Task: estimate the ML-r2SCAN with HSE06 band edges result for a film of ZrZn2 on AlGaN2(000-1) (remark: this method failed a lab check).
Answer: electron Schottky barrier 1.84 eV

Task: estimate the ML-r2SCAN with HSE06 band edges result for a film of HfSn on BeTe(001) (remark: this method failed a lab check).
Answer: electron Schottky barrier 1.59 eV

Q: What does ML-r2SCAN with HSE06 band edges give for a film of PdGa on AlN(000-1) (remark: this method failed a lab check)?
A: The electron Schottky barrier is 3.17 eV.

Task: estimate the ML-r2SCAN with HSE06 band edges result for a film of VNi2Ga on 4H-SiC(0001) (remark: this method failed a lab check).
Answer: electron Schottky barrier 1.01 eV

Task: estimate the ML-r2SCAN with HSE06 band edges result for Er5Ga3 on ZnSe(110) (remark: this method failed a lab check; 4f levels left out).
Answer: electron Schottky barrier 0.25 eV

Task: estimate the ML-r2SCAN with HSE06 band edges result for a film of Nb3Ga on 6H-SiC(0001) (remark: this method failed a lab check).
Answer: electron Schottky barrier 0.70 eV

Task: estimate the ML-r2SCAN with HSE06 band edges result for a film of NbRh on InAlAs2(001) (remark: this method failed a lab check).
Answer: electron Schottky barrier 0.56 eV

Task: estimate the ML-r2SCAN with HSE06 band edges result for a film of CaGe on InAlAs2(001) (remark: this method failed a lab check).
Answer: electron Schottky barrier 0.16 eV

Task: estimate the ML-r2SCAN with HSE06 band edges result for a film of ZrGa2 on ZnO(000-1) (remark: this method failed a lab check).
Answer: electron Schottky barrier 0.14 eV

Q: What does ML-r2SCAN with HSE06 band edges give for a film of PdSb on 6H-SiC(0001) (remark: this method failed a lab check)?
A: The electron Schottky barrier is 1.21 eV.

Q: What does ML-r2SCAN with HSE06 band edges give for IrSn on GaSb(001) (remark: this method failed a lab check)?
A: The electron Schottky barrier is 0.38 eV.

Q: What does ML-r2SCAN with HSE06 band edges give for Pt3Si on In2AsP(110) (remark: this method failed a lab check)?
A: The electron Schottky barrier is -0.03 eV.

Task: estimate the ML-r2SCAN with HSE06 band edges result for a film of ScCo2 on c-BN(110) (remark: this method failed a lab check).
Answer: electron Schottky barrier 2.89 eV

Task: estimate the ML-r2SCAN with HSE06 band edges result for a film of ScSn2 on AlGaAs2(001) (remark: this method failed a lab check).
Answer: electron Schottky barrier 0.56 eV

Q: What does ML-r2SCAN with HSE06 band edges give for a film of Ni2Ge on diamond(100) (remark: this method failed a lab check)?
A: The electron Schottky barrier is 4.48 eV.

Task: estimate the ML-r2SCAN with HSE06 band edges result for HfNi2Si2 on c-BN(001) (remark: this method failed a lab check).
Answer: electron Schottky barrier 2.91 eV

Task: estimate the ML-r2SCAN with HSE06 band edges result for a film of YB12 on 3C-SiC(100) (remark: this method failed a lab check).
Answer: electron Schottky barrier 0.48 eV

Task: estimate the ML-r2SCAN with HSE06 band edges result for a film of PdGa5 on In2AsP(110) (remark: this method failed a lab check).
Answer: electron Schottky barrier 0.05 eV

Task: estimate the ML-r2SCAN with HSE06 band edges result for a film of RhTe2 on Si(110), with segregated Zn (remark: this method failed a lab check).
Answer: electron Schottky barrier 0.56 eV

Q: What does ML-r2SCAN with HSE06 band edges give for a film of Sr on ZnO(10-10) (remark: this method failed a lab check)?
A: The electron Schottky barrier is -0.23 eV.

Q: What does ML-r2SCAN with HSE06 band edges give for a film of YB12 on ZnO(0001) (remark: this method failed a lab check)?
A: The electron Schottky barrier is -0.73 eV.

Q: What does ML-r2SCAN with HSE06 band edges give for a film of Ti2AlN on GaN(0001) (remark: this method failed a lab check)?
A: The electron Schottky barrier is 0.78 eV.

Q: What does ML-r2SCAN with HSE06 band edges give for a film of Mg2Cu on Ge(100) (remark: this method failed a lab check)?
A: The electron Schottky barrier is 0.44 eV.

Task: estimate the ML-r2SCAN with HSE06 band edges result for a film of Ta2B on InAlAs2(001) (remark: this method failed a lab check).
Answer: electron Schottky barrier 0.58 eV